Every entry in this file is a machine-learned estimate of what the listed functional would return, not a calculated or measured result. Some random noise has been added.

The entry for the Nb(110)/anti-CdI2-type Ta2C(01-11) junction incorporating 8.0 Cl atoms per square nanometre (remark: this method has passed no lab check, and failed one on pairs that react) records the ML-predicted r2SCAN+rVV10 relaxed separation work as 0.51 J/m2.
ML-predicted HSE06 puts the pair binding energy (energy of the isolated neutral defects minus that of the neutral pair) for the nearest-neighbour pair of interstitial Cl and a single Si atom replacing O in CeO2 (Fm-3m) at 1.3 eV.
Using ML-predicted HSE06, we find that the neutral binding energy (referenced to the two isolated neutral defects, positive if pairing is favoured) for the Sb_O substitutional defect next to a vacant O site in anatase TiO2 is 1.92 eV.
Property: neutral-pair binding energy; system: Na occupying one Zr site in the first coordination shell of a single As atom replacing O in monoclinic ZrO2; ML-predicted HSE06 value: 4.0 eV.
In the ML-predicted r2SCAN+rVV10 description of Sn(100) on HfSi(210) (FeB structure) with 3.8 atoms/nm² of H between them (remark: this method has passed no lab check, and failed one on pairs that react), the relaxed film-substrate work of separation is 1.3 J/m².
As for Cl on the C sublattice adjacent to an extra Ni atom between lattice sites in C, the binding energy (cost of moving the two defects far apart, all species neutral) with ML-predicted HSE06 comes out at 3.3 eV.
Q: What is the ML-predicted r2SCAN work of separation for the interface between Ag(111) and PtCoO2(01-12) (delafossite structure) containing 12.7 B atoms per square nanometre (remark: not checked against measurements)? A: 0.77 J/m2.
Here the binding energy (drop in energy from two distant neutral defects to one neutral pair) for the first-neighbour pair formed by the Ta_i defect and the Al_Ge substitutional defect in SiGe is given by ML-predicted HSE06 as 1.18 eV.
